Neural-network predictions (not first-principles results)

La6ZnIn2Pt3 (Amm2) by ML-DFT (r2SCAN) → electron-phonon resistivity at 300 K 124 uOhm cm
Ti4MoC4N (Cm) by ML-PBEsol with spin–orbit coupling → electron-phonon resistivity at 300 K 31.5 uOhm cm